Surrogate-model predictions

S substituting for Ge with Na at an interstitial site as its nearest neighbour in diamond-cubic Ge (space group Fd-3m) was studied in ML-estimated HSE06, where its binding energy of the neutral pair equals 0.65 eV. The interstitial Br atom with charge +1 in AlAs (space group F-43m) (zinc-blende) was studied in estimated r2SCAN, where its migration barrier equals 1.34 eV. Within ML-predicted r2SCAN, indium migration by the interstitial mechanism in WS2 (space group P63/mmc) (bulk 2H, charge +1) is found to have a kinetic barrier to long-range diffusion of 1.35 eV. Within estimated HSE06, silicon on the gallium site next to a beryllium interstitial in wurtzite GaN (space group P63mc) is found to have an energy gain upon Si_Ga(+1) + Be_i(+2) → Si_Ga–Be_i(+3) of -0.97 eV. Within ML-predicted HSE06, one F atom in place of a host O atom in the first coordination shell of a single B atom replacing Zr in Hf0.5Zr0.5O2 in hafnia's polar orthorhombic form, with Hf and Zr in alternate (001) planes is found to have a binding energy with pair and constituents neutral of 4.92 eV. Within estimated HSE06, a Si_O substitution next to tungsten on the zirconium site in monoclinic ZrO2 is found to have a binding energy of the complex formed via Si_O(+2) + W_Zr(+2) → Si_O–W_Zr(+4) of 0.55 eV. Within ML-HSE06, an empty N lattice site with the Na interstitial as its nearest neighbour in Si2N2O (space group Cmc21) is found to have a defect-pair binding energy for v_N(-1) + Na_i(0) → v_N–Na_i(-1) of 2.88 eV. Within estimated r2SCAN, the +5 state of the As interstitial in rock-salt MgO is found to have a rate-limiting migration barrier of 3.25 eV.